# ML estimates (not calculations)

## TaScO₄ in P2/c, Bi_O center, under the most favorable growth conditions for the defect
ML-r²SCAN with HSE06 band edges results
remark: further charges may be stable
E_f(q = +1, E_F = E_VBM): 0.7 eV

## ordered Mg₀.₅Cd₀.₅Te in P3m1, Hᵢ center, under the most favorable growth conditions for the defect
ML-r²SCAN+rVV10 with HSE06 band edges results
remark: further charges may be stable
E_f(q = +1, E_F = E_VBM): 1.0 eV

## Pr2WO6 in P212121, interstitial Pr, in the growth that favours it most
ML-r²SCAN with HSE06 band edges results
remark: further charges may be stable
E_f(q = +1, E_F = E_VBM): 0.5 eV

## GaLiK₂Sb₂ in Cmce, Sr_Li center, under the most favorable growth conditions for the defect
ML-r²SCAN+rVV10 with HSE06 band edges results
remark: further charges may be stable
E_f(q = +1, E_F = E_VBM): 0.8 eV

## Bi4Se3S3 in Pmc21, interstitial H, in the growth that favours it most
ML-r²SCAN+rVV10 with HSE06 band edges results
remark: further charges may be stable
E_f(q = +1, E_F = E_VBM): -0.2 eV

## PtSm₂BaO₅ in P4/mbm, Zr_Sm center, under the most favorable growth conditions for the defect
ML-r²SCAN with HSE06 band edges results
remark: further charges may be stable
E_f(q = +1, E_F = E_VBM): 0.4 eV

## TiBa₃S₅ in I4/mcm, N_S center, under the most favorable growth conditions for the defect
ML-r²SCAN+rVV10 with HSE06 band edges results
remark: further charges may be stable
E_f(q = +1, E_F = E_VBM): 2.5 eV

## ordered BeTe₀.₆Se₀.₄ in I4̄m2, I_Te center, under the most favorable growth conditions for the defect
ML-r²SCAN with HSE06 band edges results
remark: further charges may be stable
E_f(q = +1, E_F = E_VBM): 0.0 eV

## SnAl4O7 in Pmn21, Sb on O's site, in the growth that favours it most
ML-r²SCAN with HSE06 band edges results
remark: further charges may be stable
E_f(q = +1, E_F = E_VBM): 1.6 eV

## Pu₂YK₃Te₆ in C2/m, F_Te center, under the most favorable growth conditions for the defect
ML-r²SCAN+rVV10 with HSE06 band edges results
remark: further charges may be stable
E_f(q = +1, E_F = E_VBM): 0.3 eV

## Cu3GaAl2Se6 in C2, Mg on Cu's site, in the growth that favours it most
ML-r²SCAN with HSE06 band edges results
remark: further charges may be stable
E_f(q = +1, E_F = E_VBM): -0.3 eV

## Sn₂Ag₃Ge₃P₆ in I4̄3m, O_P center, under the most favorable growth conditions for the defect
ML-r²SCAN with HSE06 band edges results
remark: further charges may be stable
E_f(q = +1, E_F = E_VBM): 2.2 eV